Estimates for ideal, clean interfaces

Pca21 ZrO2(110) on P-4m2 InGaAs2(100) [zincblende (110)] by ML-r2SCAN+rVV10 -> ideal work of separation (W_sep) 0.78 J m⁻²
Pnma ZrGe(110) on F-43m InP(100) by ML-r2SCAN+rVV10 (remark: this method failed a lab check: work of separation) -> ideal work of separation (W_sep) 2.03 J m⁻²
SrZnO2(001)/YSF(0001) interface by ML-r2SCAN+rVV10 -> ideal work of separation (W_sep) 1.37 J m⁻²
Ta3S2(010)/ScGe(010) interface by ML-r2SCAN+rVV10 -> ideal work of separation (W_sep) 1.05 J m⁻²